# Estimates from a network trained on simulations

With ML-r²SCAN+rVV10, we obtain for amorphous W–H (58 at.% W and 42 at.% H, density 1.779 g/cm³) (remark: a learned potential made the glass) a formation energy of 0.34 eV/atom.
With ML-r²SCAN, we obtain for Ga3Al on an amorphous SiO2 substrate (remark: a learned potential made the glass) a unrelaxed work of separation of 0.35 J/m².
With ML-r²SCAN+rVV10, we obtain for monolayer PtS2 on NiTe2 a unrelaxed work of separation of 0.30 J/m².
With ML-r²SCAN+rVV10 with HSE06 band edges, we obtain for the Hg2GeSe4(001)/MgS(100) interface a valence offset (film less substrate) of 0.41 eV.
Calculations on Pd5Te4 (P4/nmm) with ML-r²SCAN yield a shear modulus of 21.6 GPa.
Calculations on the H interstitial (H_i) in lithium orthoantimonate (P2/c) (at the chemical potential limit most favorable to the defect) with ML-r²SCAN with HSE06 band edges (remark: further charges may be stable) yield a formation energy with Fermi level in mid gap of 0.36 eV.
With ML-r²SCAN+U, we obtain for NpNiGe3F12 (P2/m) a mean electron effective mass of 38 m_e.
With ML-HSE06+SOC, we obtain for GaAs0.875Sb0.125/InP on InP(001) (remark: this method failed a lab check) a hole barrier from the first layer into the second of 0.69 eV.
Calculations on CoSn on an amorphous SiO2 substrate with ML-r²SCAN (remark: a learned potential made the glass) yield a unrelaxed work of separation of 0.04 J/m².
Calculations on C10Li14IrN4O8 (P-1) with ML-r²SCAN+rVV10 yield a hole mass of 10.7 m_e.
Calculations on La2AuSb4 (P-4m2) with ML-r²SCAN+rVV10 yield a formation energy of -0.96 eV/atom.
With ML-r²SCAN, we obtain for amorphous SiO2/HfO2 with an oxide layer of 75% Li and 25% Ce (remark: a learned potential made the glass; this method failed a lab check; the HfO2 is largely crystalline) a threshold shift of -0.840 V.
With ML-r²SCAN, we obtain for amorphous Al-Y-O-N (cation ratio Al:Y = 52:48, N/(N+O) = 0.3) (remark: a learned potential made the glass) a static dielectric constant of 14.8.
Calculations on Ba2CaB6O12 (R-3c) with ML-r²SCAN yield a mean electron effective mass of 0.56 m_e.
Calculations on CaSr2MnO5 (I4/mcm) with ML-r²SCAN+U yield a mean electron effective mass of 8.2 m_e.
With ML-r²SCAN+rVV10, we obtain for cubic C(100) on top of LaB6(111) (remark: this method failed a lab check) a work of separation of 3.57 J/m².
With ML-r²SCAN, we obtain for SrTa4O11 (P6322) a mean linear thermal expansion at 300 K of 4.7 ppm/K.
Calculations on amorphous In-Zn-Sn-O (cation ratio In:Zn:Sn = 50:39:11) with ML-r²SCAN (remark: a learned potential made the glass) yield a static dielectric constant of 15.1.
Calculations on Y2Ni4Ga3 (Cmce) with ML-r²SCAN yield a shear modulus of 42.6 GPa.
Calculations on amorphous SiN0.19O1.71/3C-SiC with ML-r²SCAN with hybrid band edges (remark: a learned potential made the glass; this method failed a lab check) yield an electron barrier of 3.68 eV.
Calculations on Ba3Sb4 (Fdd2) with ML-r²SCAN+rVV10 yield a mean electron effective mass of 0.49 m_e.
With ML-r²SCAN, we obtain for the (110) divanadium carbide surface (Pnnm) a work function of 3.47 eV.
With ML-HSE06, we obtain for Ca4Bi2O (P21/m) an electronic permittivity of 9.5.
Calculations on amorphous Si-Y-O-N (cation ratio Si:Y = 77:23, N/(N+O) = 0.56) with ML-r²SCAN with HSE06's shift (remark: a learned potential made the glass; this method failed a lab check) yield a predicted Tauc gap of 4.59 eV.